Task: estimate the ML-DFT (r2SCAN) result for Ce3 Rh2 Si4 Zn2 (P3, no. 143).
Answer: plasma energy 1.59 eV

Q: What does ML-DFT (r2SCAN) give for Ge2 Na1 O6 Tl1 (C2/c, no. 15) (300 K)?
A: The lattice thermal conductivity without isotope scattering is 2.27 W/(m K).

Q: What does ML-r2SCAN+rVV10 give for the I41/a SrWO4(112)/I4/mmm Na2HgO2(110) interface (remark: this method failed a lab check)?
A: The ideal work of separation is 0.76 J m⁻².

Task: estimate the ML-r2SCAN+rVV10 result for amorphous B13N52H35 (at.%, ρ = 2.213 g/cm³) (remark: a learned potential made the glass).
Answer: Young's modulus 158 GPa

Q: What does ML-r2SCAN+rVV10 with HSE06 band edges give for a Fm-3m Al(111)/Fm-3m CrN(100) stack (remark: this method failed a lab check)?
A: The electron Schottky barrier is 0.46 eV.

Q: What does an ML model of a dielectric-dependent hybrid + SOC give for LaAl0.25Lu0.75O3/BiGaO3 on SrTiO3(001) (remark: this method failed a lab check)?
A: The VBM of LaAl0.25Lu0.75O3 relative to BiGaO3 is -0.43 eV.

Q: What does ML-DFT (r2SCAN) give for Ag1 Cr1 Se4 Zr1 (Imma, no. 74)?
A: The hole effective mass m_h* is 0.52 m0.

Q: What does ML-DFT (r2SCAN) give for amorphous Pt92Ti5Al3 oxide (remark: a learned potential made the glass)?
A: The estimated electronic band gap taking tail states into account is 2.38 eV.

Task: estimate the ML-DFT (r2SCAN) result for TlAl on amorphous SiO2 (remark: a learned potential made the glass).
Answer: work per unit area to separate the interface without relaxation 0.16 J m⁻²

Task: estimate the ML-DFT (r2SCAN) result for Cs2 O6 Pt2 Zn1 (C2/m, no. 12).
Answer: hole effective mass m_h* 4.3 m0

Task: estimate the ML-hybrid DFT (HSE06) result for a (100)-oriented Mo1 O6 Ra2 Y1 surface (Immm, no. 71) (from the bulk band edges).
Answer: VBM depth below vacuum 3.95 eV

Task: estimate the ML-hybrid DFT (HSE06) result for a V_Ga center in Ga1 Li1 S1 Se1 (Cc, no. 9) (remark: further charges may be stable).
Answer: ε(0/1−) − E_v 1.43 eV

Q: What does ML-hybrid DFT (HSE06) give for a Co_Zn center in Be1 Se4 Zn3 (P-43m, no. 215) (remark: further charges may be stable)?
A: The ε(1+/0) − E_v is 0.01 eV.

Task: estimate the ML-DFT (r2SCAN) result for a (0001)-oriented Cu4 Ga3 surface (R3m, no. 160).
Answer: surface energy per unit area 0.95 J m⁻²

Q: What does ML-r2SCAN with HSE06 band edges give for a Ce_i center in Ce4 Cu1 O9 (Fmmm, no. 69) (under the most favorable growth conditions for the defect) (remark: further charges may be stable)?
A: The formation energy ΔE_f with the Fermi level at the center of the bandgap is 3.26 eV.

Task: estimate the ML-r2SCAN with HSE06 band edges result for Na on Hg's site in AgHg2AlS4 (I-42m) (remark: further charges may be stable).
Answer: ε(1+/0) − E_v 0.18 eV